These calculated values have been blurred a little, so none is exact.

With exchange and correlation described by approximate DFT-HSE06, the association energy (neutral pair from neutral constituents, positive means attraction) for a defect pair of a native oxygen interstitial and a native oxygen interstitial (O_i–O_i) in A-type La2O3 is about -0.7 eV.
As for Sb2Te3 on InSe, the conduction band step from the bottom layer to the top layer with approximate r²SCAN+rVV10 with HSE06 band edges comes out at about -0.38 eV.
Within the approximate DFT-r2SCAN approximation, the transition level (+2/0) above E_v for a defect pair of a phosphorus vacancy and sulfur replacing phosphorus (VP–SP) in cubic GaP (remark: the host may rearrange around S_P–v_P(0); S_P–v_P can rearrange into a lower defect) takes the value about 0.24 eV.
As for diffusion of the In_Ti-V_Ti complex in rutile TiO2 (-5 charge state) (remark: The guest and the vacancy have formal charges of one sign, so they may repel, and be kept together only by the definition), the highest saddle-point energy for solute jumps with approximate DFT-r2SCAN comes out at 1.88 eV.
Using approximate HSE06 + SOC, we find that the segregation energy with respect to a bulk site for B for Ge in plane 1 (site 3, with 4 Ti, 2 Ge and 1 Si as neighbours) at a contact of amorphous Ti0.50(Si,Ge)0.50 on Si0.5Ge0.5, sample 4 is about -0.60 eV.
For Os(0001) on SnO2(110) (rutile structure) (remark: this method failed a lab check: a work of adhesion's change between two substrates), the work of interfacial separation per unit area at the approximate r²SCAN+rVV10 level of theory is 2.3 J/m2.
For reference, the approximate DFT-r2SCAN segregation energy at the most favourable site for H dissolved in Ag at 400 K is -0.26 eV.
Next is InSe (0001) [P63/mmc] covered by D03 Fe3Si (111) (remark: this method failed a lab check: a barrier's change between two metals on one substrate), where approximate r²SCAN+rVV10 with HSE06 band edges puts the barrier height Φ_Bn at 0.79 eV.
If approximate HSE06 + SOC is used for the a-Ti0.50Si0.50/Si contact with Si-site S in the film (wide sample #4, site #1, neighbors 2 × Ti, 4 × Si), the resulting segregation energy with respect to a bulk site is -3.41 eV.
With exchange and correlation described by approximate DFT-HSE06, the ΔE_seg (bulk Ge → interface) for H as an interstitial at the interface of Ge on Si(111) (1.95×10¹⁴ per cm²) is -0.02 eV.
With approximate DFT-r2SCAN, the interface segregation energy with respect to a bulk-like site in Al0.5Ga0.5As for the Al0.5Ga0.5As/GaAs(001) heterojunction with an interfacial S_As defect (1.56×10¹⁴ cm⁻²) is about -0.02 eV.
